Learned estimates of DFT results for known or invented materials (not simulated directly).

ZrCuSiS4 in I-4, Cu(Zr), in the growth that favours it most / ML-r2SCAN with HSE06 band edges (remark: further charges may be stable) / formation energy with Fermi level in mid gap: 0.8 eV
GaNiNb4 in P4/mcc / ML-DFT-r2SCAN / bulk modulus: 190 GPa
K2Mg2S3O12 in P213 / ML-DFT-HSE06 / static dielectric constant: 7
GdTaO4(001) deposited on SrMg2Sb2(0001) / ML-r2SCAN+rVV10 with HSE06 band edges (remark: 4f levels left out) / valence offset (film less substrate): -4.6 eV